{"compound": "AlMoIn2", "space_group": "No. 225", "method": "ML-r2SCAN", "dip reflectivity R_dip [%]": 42.2}
{"compound": "La3Ta2Se6", "space_group": "R-3m", "method": "ML-r2SCAN+rVV10", "dip reflectivity R_dip [%]": 26.6}
{"compound": "Zn2ThGe2", "space_group": "No. 139", "method": "ML-r2SCAN", "dip reflectivity R_dip [%]": 54.2}
{"compound": "Ca5Ge3", "space_group": "No. 140", "method": "ML-r2SCAN", "dip reflectivity R_dip [%]": 42.7}